# ML estimates for known or invented materials (not first-principles results)

| Compound | Functional | Remark | Formation energy [eV/atom] |
|---|---|---|---|
| amorphous S77Ti23 | ML-r2SCAN+rVV10 | a learned potential made the glass | -0.80 |
| amorphous Sr32Al26B24Si18 oxynitride with 39% N | ML-r2SCAN+rVV10 | a learned potential made the glass | -2.34 |
| amorphous SiO2–Ta2O5–Li2O (78.8 mol% SiO2, 12.1 mol% Ta2O5, 9.1 mol% Li2O) | ML-r2SCAN+rVV10 | a learned potential made the glass | -2.92 |
| amorphous Ge31Se37Si32 | ML-r2SCAN+rVV10 | a learned potential made the glass | -0.09 |
| amorphous As19Si17Ge12Se52 | ML-r2SCAN+rVV10 | a learned potential made the glass | -0.21 |
| amorphous S49Si22Ge20Se9 | ML-r2SCAN+rVV10 | a learned potential made the glass | -0.40 |
| amorphous ZnO–SnO2–In2O3–HfO2 (53.3 mol% ZnO, 27.2 mol% SnO2, 8.7 mol% In2O3, 10.9 mol% HfO2) | ML-r2SCAN+rVV10 | a learned potential made the glass | -1.93 |
| amorphous Al65Mg20La15 oxynitride with 7% N | ML-r2SCAN+rVV10 | a learned potential made the glass | -3.11 |
| amorphous As36Se34Cu30 | ML-r2SCAN+rVV10 | a learned potential made the glass | -0.05 |
| amorphous B83H17 (density 2.646 g/cm³) | ML-r2SCAN+rVV10 | a learned potential made the glass | 0.24 |
| amorphous ZnO–La2O3–SnO2–In2O3 (43.1 mol% ZnO, 20.9 mol% La2O3, 26.1 mol% SnO2, 9.8 mol% In2O3) | ML-r2SCAN+rVV10 | a learned potential made the glass | -2.36 |
| amorphous Co72B23P5 | ML-r2SCAN meta-GGA | a learned potential made the glass | -0.03 |
| amorphous Fe66Ni27B7 | ML-r2SCAN meta-GGA | a learned potential made the glass | 0.06 |
| amorphous Te84C9N7 (density 2.226 g/cm³) | ML-r2SCAN+rVV10 | a learned potential made the glass | 0.22 |
| amorphous ZrO2–SnO2–ZnO (41 mol% ZrO2, 32 mol% SnO2, 27 mol% ZnO) | ML-r2SCAN+rVV10 | a learned potential made the glass | -2.56 |
| amorphous Mg0.56Si0.37Y0.07O0.56N0.56 | ML-r2SCAN+rVV10 | a learned potential made the glass | -2.09 |
| amorphous Te85Ge12Ag3 | ML-r2SCAN+rVV10 | a learned potential made the glass | 0.10 |
| amorphous ZrO2-SiO2 (molar ratio 80:20) | ML-r2SCAN+rVV10 | a learned potential made the glass | -3.51 |
| amorphous Ta91Si9 | ML-r2SCAN meta-GGA | a learned potential made the glass | 0.05 |
| amorphous ZrO2–Ta2O5–WO3 (65.1 mol% ZrO2, 14.3 mol% Ta2O5, 20.6 mol% WO3) | ML-r2SCAN+rVV10 | a learned potential made the glass | -3.18 |
| amorphous Fe63Co22Zr9Ga6 | ML-r2SCAN meta-GGA | a learned potential made the glass | 0.02 |
| amorphous Zn50W29Si21 oxide | ML-r2SCAN+rVV10 | a learned potential made the glass | -2.17 |
| amorphous ZrO2–TiO2–Bi2O3 (63.4 mol% ZrO2, 27.3 mol% TiO2, 9.3 mol% Bi2O3) | ML-r2SCAN+rVV10 | a learned potential made the glass | -3.25 |
| amorphous La58Hf33Te5Pb4 oxide | ML-r2SCAN+rVV10 | a learned potential made the glass | -3.53 |
| amorphous Mg64C36 at 1.971 g/cm³ | ML-r2SCAN+rVV10 | a learned potential made the glass | 0.27 |
| amorphous ZnO–SnO2–ZrO2 (49 mol% ZnO, 38 mol% SnO2, 13 mol% ZrO2) | ML-r2SCAN+rVV10 | a learned potential made the glass | -1.97 |
| amorphous Se66Ga19Ta15 | ML-r2SCAN+rVV10 | a learned potential made the glass | -0.67 |
| amorphous Sb21Te68S11 | ML-r2SCAN+rVV10 | a learned potential made the glass | 0.03 |
| amorphous Ti33Co32Hf18Si17 oxide | ML-r2SCAN+rVV10 | a learned potential made the glass | -2.95 |
| amorphous Hf83Ti17 oxide | ML-r2SCAN+rVV10 | a learned potential made the glass | -3.67 |
| amorphous Si0.89Al0.11O0.55N0.93 | ML-r2SCAN+rVV10 | a learned potential made the glass | -1.70 |
| amorphous Bi2O3-La2O3 (molar ratio 97:3) | ML-r2SCAN+rVV10 | a learned potential made the glass | -1.33 |